- Rb$_6$Te$_7$(10$\bar{1}$1) surface (No. 194): ML-r2SCAN+rVV10 surface energy γ 0.28 J m⁻²
- Hg2MgHfO4 (I-4): ML-hybrid DFT (HSE06) predicted band gap 2.16 eV